These calculated values have been blurred a little, so none is exact.

With exchange and correlation described by approximate HSE06, the (0/−3) defect level above the top of the valence band for a H–vacancy defect pair (Hᵢ–Vac_{Si}) in hafnium orthosilicate (I4₁/amd) (remark: the host may rearrange around v_Si–H_i(0)) is about 2.48 eV.
Based on approximate r2SCAN, the (+4/+1) defect level above the top of the valence band for an Y–N defect pair (YHf–NO) in hafnium orthosilicate (I4₁/amd) (remark: N_O–Y_Hf(+4) may not be converged; the host may rearrange around N_O–Y_Hf(+1); the host may rearrange around N_O–Y_Hf(+4)) is estimated at about 0.2 eV.
The value we adopt for the approximate HSE06 (+2/+1) defect level above the top of the valence band of a Mg–Al defect pair (MgZr–AlZr) in baddeleyite (zirconium oxide) (remark: the host may rearrange around Al_Zr–Mg_Zr(+2); the host may rearrange around Al_Zr–Mg_Zr(+1)) is about -0.21 eV.
The approximate HSE06 data give the (−2/−3) defect level above the top of the valence band for an Al-vacancy complex (VC–AlC) in carbon (Fd-3m) (remark: Al_C–v_C(-3) may not be converged) as about 3.9 eV.
With exchange and correlation described by approximate PBE0, the (0/−3) defect level above the top of the valence band for a H–vacancy defect pair (Hᵢ–Vac_{Si}) in zircon-type ZrSiO₄ (remark: the host may rearrange around v_Si–H_i(0)) is 2.72 eV.
The (+1/0) defect level above the top of the valence band obtained with approximate HSE06 for an O–Ge defect pair (Oᵢ–Ge_{Zr}) in m-zirconium oxide is about 0.93 eV.
The approximate r2SCAN data give the (−1/−2) defect level above the top of the valence band for a vacancy–La defect pair (VO–LaHf) in hafnium zirconate (Pc, atomically ordered alloy) as 4.88 eV.
Modelling C on Si's site next to a vacancy of Si in diamond cubic Si (Fd-3m) with approximate r2SCAN, one finds that the (−1/−2) defect level above the top of the valence band is about 0.9 eV.
The value we adopt for the approximate r2SCAN (−1/−2) defect level above the top of the valence band of B on Mg's site in MgO (Fm-3m) (remark: some electrons of B_Mg(-2) may be the host's own) is about 6.11 eV.
The (+2/+1) defect level above the top of the valence band obtained with approximate HSE06 for an Y–N defect pair (YGe–NO) in α-quartz germanium oxide (remark: N_O–Y_Ge can rearrange into a lower defect; the host may rearrange around N_O–Y_Ge(+1); the host may rearrange around N_O–Y_Ge(+2)) is 2.46 eV.
We report the approximate PBE0 (+1/0) defect level above the top of the valence band for Ti on Mg's site next to interstitial H in MgO (Fm-3m) as 4.37 eV.
In this work, the (+1/0) defect level above the top of the valence band for Mg on In's site next to Si on In's site in bixbyite In2O3 (Ia-3) at the approximate PBE0 level is about 1.7 eV.
For a Ti–N defect pair (TiZr–NO) in monoclinic zirconium oxide, the approximate PBE0 (−1/−2) defect level above the top of the valence band is 4.16 eV.
